Crystal  Functional  Remark  DC dielectric constant
amorphous Al53N9H38 (at.%, ρ = 2.139 g/cm³)  ML-DFT (r2SCAN)  a learned potential made the glass  12